ML-HSE gives P_{S} in NaB3S5 (P1) (remark: further charges may be stable) a trap level Et − Ev (0/-) of 1.5 eV.

ML-r²SCAN+rVV10 with HSE06 band edges predicts that P-31m CdAs2O6(10-11) covered by I41/amd MoB(001) (remark: this method failed a lab check) has an n-type Schottky barrier of 0.5 eV.

ML-r²SCAN gives BaSrZn4 (Imm2) (remark: without LO-TO splitting) an ω_max(Γ) of 164 cm^-1.

an ML model of a learned potential predicts that amorphous 37.4La2O3·56.1SiO2·6.5Ta2O5 has a mass density of 5.2 g/cm^3.

ML-r²SCAN gives the (100) surface of MnCu3Hg3O10 (P-43m) a work function φ of 6.0 eV.

ML-r²SCAN with HSE06 band edges predicts that H_{i} in Ir2S3 (Pbcn) (remark: further charges may be stable) has a trap level Et − Ev (+/0) of 1.4 eV.

ML-r²SCAN predicts that a Hf2As2SiC3(20-23) slab (P63/mmc) has a surface energy σ of 1.2 J/m².

ML-r²SCAN gives Ba2PdPt4Sn3 (R3m) a plasma energy ħω_p of 4.3 eV.

ML-r²SCAN gives ScGaS3 (I41/amd) an incompressibility of 60 GPa.

an ML model of a dielectric-dependent hybrid with spin–orbit coupling predicts that K0.5Ag0.5SbO3/Sr0.5Pb0.5HfO3 on SrHf0.75Sn0.25O3(001) (remark: this method failed a lab check) has a barrier height for holes going from K0.5Ag0.5SbO3 to Sr0.5Pb0.5HfO3 of -0.4 eV.

ML-r²SCAN+U predicts that NiFe2Sb2(VO4)6 (R-3) (remark: without LO-TO splitting) has an ω_max(Γ) of 1031 cm^-1.

ML-r²SCAN predicts that BiPd2Te2 (P63/mmc) has a ρ(300 K) of 36 μΩ cm.

ML-r²SCAN predicts that the (001) surface of Ca4Tl3Ge (Pmm2) has a surface energy σ of 0.5 J/m².

ML-r²SCAN+rVV10 with HSE06 band edges gives Pt(001) on ZnWO4(010) (wolframite structure) an n-type Schottky barrier of 1.2 eV.

ML-r²SCAN predicts that a Mo3Sn/ZrO2 gate stack (remark: a learned potential made the glass; this method failed a lab check) has an effective work function of 4.2 eV.

ML-r²SCAN with HSE06 band edges gives Zr_{Y} in YCuSe2 (C2/m) (remark: further charges may be stable) a trap level Et − Ev (0/-) of 1.9 eV.